Estimates, from a fitted model

compound | ML-estimated highest Γ-point phonon frequency [cm⁻¹]
Rb2KIn0.99Ce0.01F6: 501
ReAs<sub>2</sub>: 305
Co2Ti3O8: 742
P<sub>4</sub>O<sub>5</sub>: 1170
Ca<sub>2</sub>Pt<sub>2.95</sub>Ag<sub>0.05</sub>Ga: 245
NaCuSbO4: 762
Li1.96Cs0.04O: 569
NbBa<sub>7</sub>Ge<sub>2</sub>N<sub>9</sub>: 812